Machine-learning estimates, not calculations

ML-estimated r2SCAN+rVV10 gives I4/mcm Mo5Si3(110) on P-3m1 TiTe2(0001) a work of interfacial separation of 1.43 J m-2.